Estimates from a network trained on simulations for materials that may not exist (not first-principles results):

Er3CrS6 in Pnnm, sulfur antisite on the erbium site by ML-HSE06 hybrid DFT (remark: further charges may be stable; 4f levels left out) -> (+/0) defect level above the top of the valence band 0.5 eV
Ag2CoSnS4 in I-4 by ML-r2SCAN+rVV10 -> average LTC at room temperature excluding isotope scattering, from r2SCAN Boltzmann transport calculations 0.9 W/m·K
RaFeRuO6 in P312 by ML-r2SCAN+U and HSE06 -> static dielectric constant 18
In0.5Ga0.5As0.25P0.75/Al0.4375Ga0.5625As on Hg0.625Mg0.375S(001) by ML-HSE06 + spin-orbit coupling (remark: this method failed a lab check) -> VBO (In0.5Ga0.5As0.25P0.75 relative to Al0.4375Ga0.5625As) -0.1 eV
LuFe2Ir in R-3m, (0001) facet by an ML model of the study of adsorption in HSE06+D4 (starting from r2SCAN's structures) -> S adsorption energy (HSE06+D4) -3.0 eV
Ti3Nb3Se3S7 in P6_3/m by ML-r2SCAN+rVV10, quasi-harmonic to first order -> αV/3 at room temperature (r2SCAN) 9 ×10⁻⁶ K⁻¹
Fm-3m Xe(111) on Pnma NdRhO3(100) by ML-r2SCAN+rVV10 with HSE06 band edges (remark: 4f levels left out) -> VBO (Xe relative to NdRhO3) -3.1 eV
Y13N15 in P4/nmm by ML-r2SCAN meta-GGA -> CBM effective mass 0.8 m_0
Sr0.5Pb0.5SnO3/NaTaO3 on KNbO3(001) by an ML model of a dielectric-dependent hybrid + spin-orbit coupling (remark: this method failed a lab check) -> VBO (Sr0.5Pb0.5SnO3 relative to NaTaO3) 0.7 eV
a-AlTaO4 on Ge7Sn by ML-r2SCAN with hybrid band edges (remark: a learned potential made the glass; this method failed a lab check) -> CBO (AlTaO4 relative to Ge7Sn) 2.5 eV
cubic ZnSe (110)/cubic K2Se (111) interface by ML-r2SCAN+rVV10 (remark: this method failed a lab check) -> interfacial work of separation 0.2 J/m^2
a-SiO2/CeO_x/a-HfO2 by ML-r2SCAN meta-GGA (remark: a learned potential made the glass; this method failed a lab check; the HfO2 is largely crystalline) -> Vth change -0.49 V
RbLuS2 in R-3m, lutetium vacancy by ML-r2SCAN with HSE06 band edges (remark: further charges may be stable) -> (0/−) defect level above the top of the valence band 0.9 eV
Hf4InSe3 in P63/mmc by ML-r2SCAN meta-GGA -> estimated band gap 0.0 eV
face-centered cubic Pt (111)/orthorhombic AlGaN2 (010) [wurtzite (10-10)] interface by ML-r2SCAN+rVV10 (remark: this method failed a lab check) -> interfacial work of separation 2.7 J/m^2
Ca3Ga10Fe5Ag21 in R32 by ML-r2SCAN meta-GGA -> G 28 GPa